Output of a DFT surrogate for possibly hypothetical materials (not simulated directly).

Calculations on NbPt$_{2}$ in contact with InAlAs$_{2}$(110) with ML-r2SCAN with HSE06 band edges (remark: this method failed a lab check) yield an electron barrier of 0.54 eV.
With ML-r²SCAN, we obtain for a dilute W impurity in nickel (Ni) a heat of solution from its element of -0.06 eV.
With ML-r2SCAN with HSE06's shift, we obtain for glassy (ZrO$_{2}$)$_{0.609}$(In$_{2}$O$_{3}$)$_{0.149}$(WO$_{3}$)$_{0.241}$ (remark: a learned potential made the glass; this method failed a lab check) an estimated Tauc gap of 4.14 eV.
With ML-r²SCAN, we obtain for Fe3Pt on SiGe(001) an interface energy of 1.29 J/m².
Calculations on SnAgLa$_{3}$Se$_{7}$ (#173) with ML-r2SCAN and r2SCAN+rVV10 yield a static permittivity of 17.0.
Calculations on a trigonal Sm$_{2}$O$_{2}$S(0001)/TiO$_{2}$(100) (P4$_{2}$/mnm) junction with ML-r2SCAN+rVV10 (remark: this method failed a lab check) yield a work of separation of 0.95 J/m².
Calculations on a dilute Ta impurity in aluminium (Al) with ML-r²SCAN yield a heat of solution from its element of -0.74 eV.
Calculations on CuSc$_{5}$Sb$_{3}$ (10$\bar{1}$2) (#193) with ML-RPBE yield an adsorption energy of H by RPBE of -0.91 eV.
Calculations on BaSi$_{6}$ in contact with Si(110), with Al segregation with ML-r²SCAN yield an interface energy of 0.39 J/m².
Calculations on glassy (Al$_{2}$O$_{3}$)$_{0.65}$(La$_{2}$O$_{3}$)$_{0.18}$(Y$_{2}$O$_{3}$)$_{0.17}$ with ML-r2SCAN+rVV10 (remark: a learned potential made the glass) yield a density of 4.23 g/cm³.
With ML-r²SCAN, we obtain for CaGe6N8 (Imm2) an electronic permittivity of 5.03.
Calculations on C$_{15}$H$_{19}$AuO$_{3}$ (#2) with ML-r2SCAN+rVV10 yield an estimated band gap of 3.30 eV.
Calculations on ZrWC2 (F-43m) with ML-r2SCAN, quasi-harmonic to first order yield a mean linear thermal expansion at 300 K by r2SCAN of 5.9 10⁻⁶/K.
Calculations on AlIrLi$_{2}$ (110) (#216) with ML-r²SCAN yield a work function of 3.91 eV.
Calculations on a cubic KNiF$_{3}$(110)/FeB-type ZrGe(001) junction with ML-r2SCAN+rVV10 (remark: this method failed a lab check) yield a work of separation of 1.39 J/m².
With ML-r2SCAN with HSE06 band edges, we obtain for a W substitutional on Ta (W$_{\mathrm{Ta}}$) in Ta$_{5}$Mg$_{10}$As$_{6}$N$_{9}$ (#202) (remark: further charges may be stable) a transition level above valence band (+1/0) of 1.03 eV.
With ML-r²SCAN, we obtain for a dilute Sb impurity in fcc zinc metal a heat of solution from its element of 1.02 eV.
With ML-HSE06, we obtain for AlNaP (#12) an estimated band gap of 1.19 eV.
Calculations on a TaSi$_{3}$ electrode on a-SiO$_{2}$ with ML-r²SCAN (remark: a learned potential made the glass) yield a unrelaxed work of separation of 0.55 J/m².
Calculations on glassy Ag$_{20}$Te$_{68}$S$_{12}$ with ML-r2SCAN+rVV10 (remark: a learned potential made the glass) yield a density of 6.21 g/cm³.
Calculations on La2O3-Ta2O5-Al2O3 glass (molar ratio 45:38:17) with ML-r²SCAN (remark: a learned potential made the glass) yield a static dielectric constant of 19.6.
With ML-r2SCAN with HSE06 band edges, we obtain for NiBi$_{2}$ in contact with InGaP$_{2}$(001) (remark: this method failed a lab check) an electron barrier of 0.93 eV.
Calculations on GdMoO4Cl (C2/m) with ML-r²SCAN yield an electronic permittivity of 3.50.
Calculations on CuMg$_{14}$Y (#38) with ML-r²SCAN yield a shear modulus of 20.6 GPa.